Estimates for ideal, clean interfaces

| crystal | functional | remark | work of separation [J m-2] |
|---|---|---|---|
| Fm-3m TiN(100) on F-43m ScAuSn(100) | ML-r2SCAN+rVV10 | this method failed a lab check: work of separation | 1.12 |
| KN$_3$(001) covered by SiC(100) [F$\bar{4}$3m] | ML-r2SCAN+rVV10 | - | 2.94 |
| Co$_2$B(110) covered by V$_3$B$_4$(001) | ML-r2SCAN+rVV10 | - | 5.08 |
| Fm-3m Cu(100) on Fm-3m PrN(100) | ML-r2SCAN+rVV10 | this method failed a lab check: work of separation | 1.59 |
| Ru(0001) covered by Hf$_2$Si(001) | ML-r2SCAN+rVV10 | - | 5.06 |
| SrZn$_2$As$_2$(0001) covered by Pr(0001) | ML-r2SCAN+rVV10 | this method failed a lab check: work of separation | 2 |
| HfRu(111) covered by CuMnAs(001) | ML-r2SCAN+rVV10 | - | 3.84 |
| SrZn$_2$P$_2$(10$\bar{1}$1) covered by NdRhO$_3$(100) | ML-r2SCAN+rVV10 | - | 1.49 |